Task: estimate the ML-r²SCAN result for trigonal Al<sub>7</sub>Mg<sub>3</sub>N<sub>9</sub> (P-31m, No. 162) (T/K = 300).
Answer: κ<sub>L</sub> (isotopically pure) 25 W m⁻¹ K⁻¹

Task: estimate the ML-r2SCAN+rVV10 result for tetragonal BeS<sub>2</sub>Zn (P-4m2, No. 115) (temperature: 300).
Answer: direction-averaged phonon thermal conductivity of the isotopically pure crystal at 300 K from the Boltzmann transport equation with r2SCAN 32 W m⁻¹ K⁻¹

Task: estimate the ML-r2SCAN+rVV10 result for rhombohedral BaInPS (R3m, No. 160).
Answer: direction-averaged phonon thermal conductivity of the isotopically pure crystal at 300 K from the Boltzmann transport equation with r2SCAN 5 W m⁻¹ K⁻¹

Q: What does ML-r²SCAN give for monoclinic LiNa<sub>2</sub>O<sub>4</sub>P (P2, No. 3) (temperature: 300)?
A: The direction-averaged phonon thermal conductivity of the isotopically pure crystal at 300 K from the Boltzmann transport equation with r2SCAN is 1.9 W m⁻¹ K⁻¹.

Q: What does ML-r²SCAN give for tetragonal CaMg<sub>2</sub>N<sub>2</sub> (I4/mcm, No. 140) (T/K = 300)?
A: The κ<sub>L</sub> (isotopically pure) is 9 W m⁻¹ K⁻¹.

Q: What does ML-r²SCAN give for monoclinic AsNSnSr<sub>2</sub> (P2<sub>1</sub>/m, No. 11) (T/K = 300)?
A: The κ<sub>L</sub> (isotopically pure) is 2.4 W m⁻¹ K⁻¹.

Q: What does ML-r2SCAN+rVV10 give for hexagonal CaOSeZn (P6<sub>3</sub>mc, No. 186)?
A: The direction-averaged phonon thermal conductivity of the isotopically pure crystal at 300 K from the Boltzmann transport equation with r2SCAN is 6 W m⁻¹ K⁻¹.

Q: What does ML-r²SCAN give for hexagonal N<sub>2</sub>Zn<sub>3</sub> (P6<sub>3</sub>/mmc, No. 194) (temperature: 300)?
A: The direction-averaged phonon thermal conductivity of the isotopically pure crystal at 300 K from the Boltzmann transport equation with r2SCAN is 3 W m⁻¹ K⁻¹.

Task: estimate the ML-r2SCAN+rVV10 result for Mg6Zn2Ga4Cu3Te16Au (P-1) (at 300 K).
Answer: κ<sub>L</sub> (isotopically pure) 1.1 W m⁻¹ K⁻¹

Q: What does ML-r²SCAN give for Li6Ag4Se4S (P21/m) (at 300 K)?
A: The κ<sub>L</sub> (isotopically pure) is 0.7 W m⁻¹ K⁻¹.

Q: What does ML-r2SCAN+rVV10 give for hexagonal AsLiO<sub>4</sub>Sr (P6<sub>3</sub>, No. 173)?
A: The direction-averaged phonon thermal conductivity of the isotopically pure crystal at 300 K from the Boltzmann transport equation with r2SCAN is 1.8 W m⁻¹ K⁻¹.

Q: What does ML-r2SCAN+rVV10 give for Ba3Mg2Cu2Bi4 (P212121) (at 300 K)?
A: The κ<sub>L</sub> (isotopically pure) is 1.1 W m⁻¹ K⁻¹.

Task: estimate the ML-r²SCAN result for triclinic As<sub>2</sub>Cs<sub>2</sub>HgK<sub>2</sub> (P-1, No. 2) (T/K = 300).
Answer: κ<sub>L</sub> (isotopically pure) 0.5 W m⁻¹ K⁻¹

Task: estimate the ML-r²SCAN result for triclinic C<sub>6</sub>H<sub>12</sub>BO<sub>4</sub>N<sub>2</sub>Br (P1, No. 1) (T/K = 300).
Answer: κ<sub>L</sub> (isotopically pure) 1.5 W m⁻¹ K⁻¹

Q: What does ML-r²SCAN give for monoclinic B<sub>4</sub>Ge<sub>2</sub>MgN<sub>8</sub>Zn (Cc, No. 9)?
A: The direction-averaged phonon thermal conductivity of the isotopically pure crystal at 300 K from the Boltzmann transport equation with r2SCAN is 40 W m⁻¹ K⁻¹.

Q: What does ML-r2SCAN+rVV10 give for ZnGa2SnAs4 (I-4) (temperature: 300)?
A: The direction-averaged phonon thermal conductivity of the isotopically pure crystal at 300 K from the Boltzmann transport equation with r2SCAN is 22 W m⁻¹ K⁻¹.

Task: estimate the ML-r2SCAN+U result for orthorhombic NiO<sub>8</sub>Sr<sub>4</sub>W (Cmmm, No. 65) (T/K = 300).
Answer: κ<sub>L</sub> (isotopically pure) 3.1 W m⁻¹ K⁻¹

Task: estimate the ML-r²SCAN result for monoclinic O<sub>6</sub>Ra<sub>2</sub>SbY (P2<sub>1</sub>/c, No. 14) (temperature: 300).
Answer: direction-averaged phonon thermal conductivity of the isotopically pure crystal at 300 K from the Boltzmann transport equation with r2SCAN 2.3 W m⁻¹ K⁻¹

Task: estimate the ML-r²SCAN result for BaCa3Sc8O16 (P1) (temperature: 300).
Answer: direction-averaged phonon thermal conductivity of the isotopically pure crystal at 300 K from the Boltzmann transport equation with r2SCAN 3 W m⁻¹ K⁻¹

Q: What does ML-r²SCAN give for monoclinic Bi<sub>7</sub>InO<sub>32</sub>Sb<sub>8</sub> (C2, No. 5) (T/K = 300)?
A: The κ<sub>L</sub> (isotopically pure) is 2.5 W m⁻¹ K⁻¹.

Task: estimate the ML-r2SCAN+rVV10 result for orthorhombic As<sub>8</sub>Be<sub>4</sub>Ge<sub>3</sub>Si (Pna2<sub>1</sub>, No. 33).
Answer: direction-averaged phonon thermal conductivity of the isotopically pure crystal at 300 K from the Boltzmann transport equation with r2SCAN 46 W m⁻¹ K⁻¹

Q: What does ML-r²SCAN give for AgInSe2 (Pna21)?
A: The direction-averaged phonon thermal conductivity of the isotopically pure crystal at 300 K from the Boltzmann transport equation with r2SCAN is 0.7 W m⁻¹ K⁻¹.

Q: What does ML-r²SCAN give for monoclinic K<sub>3</sub>MnN<sub>3</sub> (C2/m, No. 12) (temperature: 300)?
A: The direction-averaged phonon thermal conductivity of the isotopically pure crystal at 300 K from the Boltzmann transport equation with r2SCAN is 2.1 W m⁻¹ K⁻¹.

Q: What does ML-r²SCAN give for Mg11InSe4S8 (P1) (temperature: 300)?
A: The direction-averaged phonon thermal conductivity of the isotopically pure crystal at 300 K from the Boltzmann transport equation with r2SCAN is 5 W m⁻¹ K⁻¹.